Estimated by a model fitted to DFT

At the surrogate r2SCAN+rVV10 level, Pm-3m TmTl(111) on Fm-3m CsH(100) (remark: this method failed a lab check: work of separation) shows a work of separation of 0.8 J/m².
At the surrogate r2SCAN+rVV10 level, PtSb(101̄1) covered by RuAl(110) shows a work of separation of 2.8 J/m².
According to surrogate r2SCAN+rVV10, V₂B₃(111) covered by ScGe(001) has a work of separation of 2.5 J/m².
At the surrogate r2SCAN+rVV10 level, SrF₂(111) covered by MgAu(111) (remark: this method failed a lab check: work of separation) shows a work of separation of 0.6 J/m².